# Estimates from a network trained on simulations for known or invented materials (not first-principles results)

According to ML-r2SCAN+rVV10, non-crystalline Zn$_{30.9}$In$_{7.2}$Sn$_{6.7}$O$_{55.2}$ (remark: a learned potential made the glass) has a Young's modulus of 103 GPa.
According to ML-r2SCAN+rVV10, non-crystalline OH (atomic ratio O:H = 74:26, mass density 2.044 g cm⁻³) (remark: a learned potential made the glass) has a Young's modulus of 79 GPa.